Estimates for ideal, clean interfaces

KTaO3(110) (cubic perovskite structure) covered by Zr(0001)
functional: ML-estimated r2SCAN+rVV10
remark: this method failed a lab check: a work of adhesion's change between two substrates
work of separation W_sep: 2.25 J/m2

TiSi2(001) (C49 structure) covered by Mg(0001)
functional: ML-estimated r2SCAN+rVV10
remark: this method has passed no lab check, and failed one on pairs that react
work of separation W_sep: 1.79 J/m2